Neural-network predictions for real and hypothetical materials (not first-principles results).

ML-r²SCAN run on Na2In2SiSe6 (Cc) finished: r2SCAN band gap before spin-orbit correction = 2.1 eV
ML-r²SCAN run on La4Bi2Se9 (Pnma) finished: r2SCAN band gap before spin-orbit correction = 1.0 eV
ML-r²SCAN run on Si11H5F4NO (P21) finished: r2SCAN band gap before spin-orbit correction = 2.1 eV
ML-r²SCAN run on CuInICl3 (P1) finished: r2SCAN band gap before spin-orbit correction = 1.6 eV
ML-r²SCAN run on YAgO2 (Pnma) finished: r2SCAN band gap before spin-orbit correction = 2.2 eV
ML-r²SCAN run on C12H24Br2CdN6O7 (C2) finished: r2SCAN band gap before spin-orbit correction = 4.7 eV
ML-r²SCAN run on TiCl2O6F2 (R-3) finished: r2SCAN band gap before spin-orbit correction = 3.1 eV
ML-r²SCAN run on TlAgHfS3 (P21/m) finished: r2SCAN band gap before spin-orbit correction = 1.3 eV
ML-r²SCAN run on C4H17N8O4PTe2 (P-1) finished: r2SCAN band gap before spin-orbit correction = 2.3 eV
ML-r²SCAN run on Tl2SrTa2S7 (I4/mmm) finished: r2SCAN band gap before spin-orbit correction = 0.5 eV
ML-r²SCAN run on Cs2CaGeCl6 (Fm-3m) finished: r2SCAN band gap before spin-orbit correction = 4.1 eV
ML-r²SCAN run on K2LiYCl6 (P-3m1) finished: r2SCAN band gap before spin-orbit correction = 5.4 eV